Surrogate-model predictions for known or invented materials (not simulated directly):

Compound; Space group; System; Functional; Remark; Result
Ti₃IrGa₂; C222; -; ML-DFT (r2SCAN); -; estimated band gap 0.00 eV
amorphous Ge54Ca35S11; -; -; ML-r2SCAN+rVV10; a learned potential made the glass; formation energy per atom (E_form) -0.57 eV atom⁻¹
lithium in ruthenium at 850 K; -; -; ML-DFT (r2SCAN); -; ΔG_seg at grain boundaries -0.49 eV
α-tantalum; -; isolated Nb impurity; ML-DFT (r2SCAN); -; solution energy referenced to the solute's elemental chemical potential 0.06 eV
Rh3Zn2Sn; P-3m1; -; ML-DFT (r2SCAN); -; incompressibility 194 GPa
junction between In₀.₂₅Al₀.₁₈₇₅Ga₀.₅₆₂₅As and gallium phosphide, coherently strained to (001)-oriented GaAs; -; -; ML-HSE06 with spin–orbit coupling; this method failed a lab check; electron barrier from In₀.₂₅Al₀.₁₈₇₅Ga₀.₅₆₂₅As into GaP 0.05 eV
ScUSb₄P₄O₂₄; R-3; -; ML-DFT (r2SCAN); -; enthalpy of formation -2.25 eV atom⁻¹
InAs0.9375Sb0.0625/In0.125Ga0.875As0.125Sb0.875 on In0.25Al0.75Sb(001); -; -; ML-HSE06 with spin–orbit coupling; this method failed a lab check; hole barrier from InAs₀.₉₃₇₅Sb₀.₀₆₂₅ into In₀.₁₂₅Ga₀.₈₇₅As₀.₁₂₅Sb₀.₈₇₅ -0.43 eV
cadmium metaphosphate (CdP₂O₆); Fmm2; at 300 kelvin; ML-DFT (r2SCAN); -; lattice thermal conductivity κ_l in the absence of isotopic disorder 1.51 W/m·K
Al₂IrO₆; P2₁/c; neutral O vacancy, oxygen-rich environment; ML-DFT (r2SCAN); -; defect formation energy 2.34 eV
Na2MgF4; Pbam; (211) surface, from the bulk band edges; ML-hybrid DFT (HSE06); -; E_vac − E_VBM 9.39 eV
Gd₂PuO₆; Pc; -; ML-DFT (r2SCAN); -; enthalpy of formation -3.32 eV atom⁻¹
bismuth (0001)–MnP-type palladium monosilicide (111) interface; -; -; ML-r2SCAN+rVV10; this method failed a lab check; work of separation 0.98 J m⁻²
La6Ce3N10; R-3m; -; ML-DFT (r2SCAN); -; estimated band gap 1.02 eV
Gd₃MgAlS₇; P6₃; -; ML-DFT (r2SCAN); without LO-TO splitting; ω_max(Γ) 484 cm^-1
Pm-3m Ca3PN(110) on P63/mmc BaAgSb(10-10); -; -; ML-r2SCAN+rVV10; this method failed a lab check; work of separation 0.91 J m⁻²